Estimates for ideal, clean interfaces

| Compound | Method | Remark | Result |
|---|---|---|---|
| Pb (001) on Nb2C (01−11) | ML-estimated r2SCAN+rVV10 | this method has passed no lab check, and failed one on pairs that react | ideal work of separation (W_sep) 1.77 J m-2 |
| Nb (110) on MgF2 (100) | ML-estimated r2SCAN+rVV10 | this method failed a lab check: a work of adhesion's change between two substrates | ideal work of separation (W_sep) 0.65 J m-2 |
| TbZn (110) with a TaSe3 (001) overlayer | ML-estimated r2SCAN+rVV10 | - | separation work 2.09 J m-2 |
| Lu (10-10) with an YSe (100) overlayer | ML-estimated r2SCAN+rVV10 | - | separation work 1.51 J m-2 |
| CaCrO4 (100) with a Lu (10-11) overlayer | ML-estimated r2SCAN+rVV10 | this method failed a lab check: work of separation | separation work 3.84 J m-2 |
| CoSi (100) with a NdSb (100) overlayer | ML-estimated r2SCAN+rVV10 | - | separation work 2.37 J m-2 |
| Hf (10-10) with a TaGe2 (10-11) overlayer | ML-estimated r2SCAN+rVV10 | - | separation work 3.82 J m-2 |
| MgB4 (100) with a Lu (10-10) overlayer | ML-estimated r2SCAN+rVV10 | this method failed a lab check: work of separation | separation work 2.76 J m-2 |
| In (110) with a MnBi (10-10) overlayer | ML-estimated r2SCAN+rVV10 | - | separation work 1.01 J m-2 |
| Ba3TiS5 (001) with a Pd7Se2 (001) overlayer | ML-estimated r2SCAN+rVV10 | this method failed a lab check: work of separation | separation work 1.24 J m-2 |
| NiAl(110) on Nb2O5(110) (B-type pentoxide structure) | ML-estimated r2SCAN+rVV10 | this method failed a lab check: a work of adhesion's change between two substrates | ideal work of separation (W_sep) 0.95 J m-2 |
| Sn(100) on MoN(10−11) (δ-MoN structure) | ML-estimated r2SCAN+rVV10 | this method has passed no lab check, and failed one on pairs that react | ideal work of separation (W_sep) 1.95 J m-2 |